Rough figures, taken from calculations and perturbed at random

approximate r2SCAN run on bcc W, Pd on the W site paired with a W vacancy finished: activation energy for migration (in all three dimensions) = 1.95 eV